Machine-learning estimates for known or invented materials (not calculations)

[ML-r2SCAN+rVV10] a-Se51Ge34Sb15 (remark: a learned potential made the glass): formation energy = -0.12 eV/atom
[ML-r2SCAN+rVV10] a-C41H31O15Si13 (2.284 g/cm3) (remark: a learned potential made the glass): formation energy = -0.43 eV/atom
[ML-r2SCAN+rVV10] a-Se80Ga17Ge3 (remark: a learned potential made the glass): formation energy = -0.21 eV/atom
[ML-r2SCAN+rVV10] a-La2O3-HfO2-Al2O3 (molar ratio 43.2:40:16.8) (remark: a learned potential made the glass): formation energy = -3.65 eV/atom
[ML-r2SCAN] Ta81Zr19 metallic glass (remark: a learned potential made the glass): formation energy = 0.20 eV/atom
[ML-r2SCAN+rVV10] a-Si0.69N0.05H0.26 (2.093 g/cm3) (remark: a learned potential made the glass): formation energy = 0.13 eV/atom
[ML-r2SCAN+rVV10] amorphous Si10Sb9Te76Se5 (remark: a learned potential made the glass): formation energy = 0.04 eV/atom
[ML-r2SCAN+rVV10] a-La2O3-MgO-GeO2 (molar ratio 55:27.9:17.1) (remark: a learned potential made the glass): formation energy = -3.36 eV/atom
[ML-r2SCAN+rVV10] amorphous Si67La18Mg9K6 oxide (remark: a learned potential made the glass): formation energy = -3.13 eV/atom
[ML-r2SCAN+rVV10] a-La2O3-ZrO2-Al2O3 (molar ratio 40.8:46.2:13.1) (remark: a learned potential made the glass): formation energy = -3.65 eV/atom
[ML-r2SCAN+rVV10] a-W54H46 (2.481 g/cm3) (remark: a learned potential made the glass): formation energy = 0.40 eV/atom
[ML-r2SCAN+rVV10] a-Si0.75Ca0.13B0.12O0.57N0.82 (remark: a learned potential made the glass): formation energy = -1.81 eV/atom